InAl2N3 (Cm), nitrogen interstitial / ML-HSE06 hybrid DFT (remark: further charges may be stable) / charge-state transition level (0/-) referenced to the VBM: 2.45 eV
kesterite Ag2ZnSiSe4, silver vacancy / ML-r²SCAN with HSE06 band edges (remark: further charges may be stable) / charge-state transition level (0/-) referenced to the VBM: 0.07 eV
RhSnS (P21/c), phosphorus atom occupying a sulfur lattice site / ML-r²SCAN with HSE06 band edges (remark: further charges may be stable) / charge-state transition level (0/-) referenced to the VBM: 0.00 eV
ordered AgInSe0.5S1.5 (C2), nitrogen atom occupying a sulfur lattice site / ML-HSE06 hybrid DFT (remark: further charges may be stable) / charge-state transition level (0/-) referenced to the VBM: 0.54 eV
Cu2CdSnSe4 (I-4), copper-on-cadmium antisite / ML-HSE06 hybrid DFT (remark: further charges may be stable) / charge-state transition level (0/-) referenced to the VBM: 0.10 eV
dolomite-type CaSn(BO3)2, nitrogen atom occupying an oxygen lattice site / ML-DD-RSH-CAM (remark: further charges may be stable) / charge-state transition level (0/-) referenced to the VBM: 4.88 eV
Mg6TiO8 (Fm-3m), lithium atom occupying a magnesium lattice site / ML-HSE06 hybrid DFT (remark: further charges may be stable) / charge-state transition level (0/-) referenced to the VBM: 0.62 eV
Ca2MgSi2O7 (P-421m), magnesium interstitial / ML-r²SCAN with HSE06 band edges (remark: further charges may be stable) / charge-state transition level (0/-) referenced to the VBM: 6.14 eV
Sr8Sn7MoAs4Se18 (P-1), tin vacancy / ML-r²SCAN+rVV10 with HSE06 band edges (remark: further charges may be stable) / charge-state transition level (0/-) referenced to the VBM: 0.36 eV
CrPS (P213), S vacancy / ML-r²SCAN with HSE06 band edges (remark: further charges may be stable) / charge-state transition level (0/-) referenced to the VBM: 1.61 eV
SiS2 (P21/c), aluminum atom occupying a silicon lattice site / ML-DD-RSH-CAM (remark: further charges may be stable) / charge-state transition level (0/-) referenced to the VBM: 1.24 eV
NiSe2O5 (Pbcn), oxygen interstitial / ML-r²SCAN with HSE06 band edges (remark: further charges may be stable) / charge-state transition level (0/-) referenced to the VBM: 1.93 eV
Ag2Sc2NpS6 (C2/m), indium atom occupying a scandium lattice site / ML-HSE06 hybrid DFT (remark: further charges may be stable) / charge-state transition level (0/-) referenced to the VBM: 1.73 eV
Ba3Nb2O2(PO4)4 (P-1), hydrogen interstitial / ML-r²SCAN with HSE06 band edges (remark: further charges may be stable) / charge-state transition level (0/-) referenced to the VBM: 4.50 eV
ordered SrSe0.25S0.75 (P-1), strontium vacancy / ML-r²SCAN+rVV10 with HSE06 band edges (remark: further charges may be stable) / charge-state transition level (0/-) referenced to the VBM: 0.77 eV
CuInSiS4 (I-4), magnesium atom occupying an indium lattice site / ML-HSE06 hybrid DFT (remark: further charges may be stable) / charge-state transition level (0/-) referenced to the VBM: 0.37 eV
Sr9Cu2Zn4O14 (C2/m), zinc vacancy / ML-HSE06 hybrid DFT (remark: further charges may be stable) / charge-state transition level (0/-) referenced to the VBM: 0.83 eV
C9H13ClNO2P (P-1), nitrogen-on-hydrogen antisite / ML-DD-RSH-CAM (remark: further charges may be stable) / charge-state transition level (0/-) referenced to the VBM: 5.63 eV
SrO2 (Pnma), nitrogen atom occupying an oxygen lattice site / ML-HSE06 hybrid DFT (remark: further charges may be stable) / charge-state transition level (0/-) referenced to the VBM: 3.14 eV
Sr2Sn (Pnma), lanthanum atom occupying a strontium lattice site / ML-HSE06 hybrid DFT (remark: further charges may be stable) / charge-state transition level (0/-) referenced to the VBM: 0.77 eV
ordered SiSe0.5S1.5 (Cm), phosphorus atom occupying a silicon lattice site / ML-HSE06 hybrid DFT (remark: further charges may be stable) / charge-state transition level (0/-) referenced to the VBM: 2.25 eV
SrTe2O5 (Pbcn), magnesium atom occupying a strontium lattice site / ML-HSE06 hybrid DFT (remark: further charges may be stable) / charge-state transition level (0/-) referenced to the VBM: 3.46 eV
La3Cu3Sb4 (I-43d), vanadium atom occupying a copper lattice site / ML-r²SCAN with HSE06 band edges (remark: further charges may be stable) / charge-state transition level (0/-) referenced to the VBM: 0.39 eV
Fe3MoN4 (Pmn21), N vacancy / ML-r²SCAN with HSE06 band edges (remark: further charges may be stable) / charge-state transition level (0/-) referenced to the VBM: 1.16 eV
CsSm(CO3)2 (C2/c), Ti on Sm's site / ML-r²SCAN with HSE06 band edges (remark: further charges may be stable; 4f levels left out) / charge-state transition level (0/-) referenced to the VBM: 5.27 eV
BiGa2S4 (P4/nnc), sulfur vacancy / ML-HSE06 hybrid DFT (remark: further charges may be stable) / charge-state transition level (0/-) referenced to the VBM: 2.15 eV
LiSbF6 (R-3), tin atom occupying an antimony lattice site / ML-DD-RSH-CAM (remark: further charges may be stable) / charge-state transition level (0/-) referenced to the VBM: 5.48 eV
Ag2HgGeTe4 (I-4), Sn on Ge's site / ML-HSE06 hybrid DFT (remark: further charges may be stable) / charge-state transition level (0/-) referenced to the VBM: 0.83 eV
ordered ZnSnAs0.5P1.5 (C2), carbon atom occupying a phosphorus lattice site / ML-DD-RSH-CAM (remark: further charges may be stable) / charge-state transition level (0/-) referenced to the VBM: 0.00 eV
SrAl(BO3)F2 (P-62c), zinc atom occupying an aluminum lattice site / ML-DD-RSH-CAM (remark: further charges may be stable) / charge-state transition level (0/-) referenced to the VBM: 3.15 eV
K6Si2O7 (P21/c), phosphorus atom occupying a silicon lattice site / ML-HSE06 hybrid DFT (remark: further charges may be stable) / charge-state transition level (0/-) referenced to the VBM: 4.68 eV
SrCaP2 (P-62m), C on P's site / ML-r²SCAN+rVV10 with HSE06 band edges (remark: further charges may be stable) / charge-state transition level (0/-) referenced to the VBM: 0.98 eV